Machine-learning estimates, not calculations

Crystal, Space group, System, Method, Result
bulk 2H-WSe2, -, B(i) [+1], ML-predicted r2SCAN, migration enthalpy 1.11 eV
monoclinic ZrO2, P21/c, Re substituting for Zr and an extra F atom between lattice sites side by side, ML-estimated HSE06, fixed-charge binding energy for Re_Zr(-1) + F_i(-1) → Re_Zr–F_i(-2) -0.03 eV
β-Ga2O3, C2/m, nearest-neighbor pair of Ti in place of one Ga atom and B substituting for Ga, ML-predicted HSE06, binding energy (positive if they attract) (Fermi level at the conduction band's bottom) 0.14 eV
wurtzite AlN, -, first-neighbour pair formed by a vacant N site and the Al interstitial, estimated HSE06, binding energy for v_N(+1) + Al_i(+1) → v_N–Al_i(+2) 2.59 eV
monoclinic HfO2, P21/c, Re_Hf-V_O pair, ML-estimated HSE06, complex binding energy with E_F at mid-gap -0.31 eV
GaN, P63mc, "Zn_Ga–V_Ga complex [-3], wurtzite", ML-estimated r2SCAN, migration barrier 2.17 eV
zinc-blende GaAs, F-43m, one Ti atom in place of a host Ga atom and Te at a site normally held by As side by side, ML-HSE06, binding energy evaluated at the valence band's top -0.31 eV
alpha-quartz GeO2, -, Be on Ge's site next to P on Ge's site, ML-estimated HSE06, binding energy (Fermi level at the host's own trapped hole's level) 0.07 eV